# Values estimated by a neural network for possibly hypothetical materials

Calculations on the (1 1 0) face of CrO₃ in P2₁/c, monoclinic (from the bulk band edges) with ML-r2SCAN yield a valence band maximum below the vacuum level of 8.9 eV.

Calculations on the (112̄6) face of Al₃₁O₄₈Pd in R3, rhombohedral (from the bulk band edges) with ML-HSE06 yield a valence band maximum below the vacuum level of 7.4 eV.

With ML-r²SCAN+U, we obtain for the (0 0 1) face of BaCaF₇Ir in P2/c, monoclinic (from the bulk band edges) a valence band maximum below the vacuum level of 5.2 eV.

With ML-r²SCAN+rVV10, we obtain for the (100) surface of Cs6AlInGa2Sb6 in P-1 (from the bulk band edges) a valence band maximum below the vacuum level of 2.7 eV.

Calculations on the (0 0 1) face of Ca₂CoGe₂O₇ in P4̄2₁m, tetragonal (from the bulk band edges) with ML-r²SCAN+U yield a valence band maximum below the vacuum level of 3.3 eV.

Calculations on the (111) surface of Ca3PbS4 in Pm-3m (from the bulk band edges) with ML-r²SCAN+rVV10 yield a valence band maximum below the vacuum level of 3.9 eV.

Calculations on the (0 1 0) face of CrN₄Zn₃ in Pmn2₁, orthorhombic (from the bulk band edges) with ML-HSE06 yield a valence band maximum below the vacuum level of 5.9 eV.

With ML-HSE06, we obtain for the (112) surface of LiScO2 in I41/amd (from the bulk band edges) a valence band maximum below the vacuum level of 6.7 eV.

Calculations on the (0 1 0) face of Na₅SbSe₈W in Pnc2, orthorhombic (from the bulk band edges) with ML-HSE06 yield a valence band maximum below the vacuum level of 5.6 eV.

With ML-HSE06, we obtain for the (0001) face of Mg₄O₉Ta₂ in P3̄c1, trigonal (from the bulk band edges) a valence band maximum below the vacuum level of 6.4 eV.

Calculations on the (1 1 0) face of CH₄O₇P₂Pu in Pmc2₁, orthorhombic (from the bulk band edges) with ML-r2SCAN yield a valence band maximum below the vacuum level of 6.9 eV.

Calculations on the (112̄0) face of NASICON-type NaO₁₂P₃Zr₂ (from the bulk band edges) with ML-r2SCAN yield a valence band maximum below the vacuum level of 8.6 eV.

With ML-r²SCAN+U, we obtain for the (0001) face of Ag₃Ge₂NaO₆ in P6₃/mcm, hexagonal (from the bulk band edges) a valence band maximum below the vacuum level of 3.4 eV.

With ML-HSE06, we obtain for the (011) surface of CaCrO4 in Cmcm (from the bulk band edges) a valence band maximum below the vacuum level of 8.7 eV.

With ML-HSE06, we obtain for the (1 0 2) face of Cd₃HgS₄ in I4̄2m, tetragonal (from the bulk band edges) a valence band maximum below the vacuum level of 6.5 eV.

Calculations on the (01-12) surface of BaNi2(AsO4)2 in R-3 (from the bulk band edges) with ML-r²SCAN+U yield a valence band maximum below the vacuum level of 7.0 eV.